crystal, symmetry, method, reflectance (λ = 633 nm) [%]
Zr3ScN, No. 221, ML-r2SCAN meta-GGA, 47.3
Co2SrP4, No. 139, ML-r2SCAN+rVV10, 40.8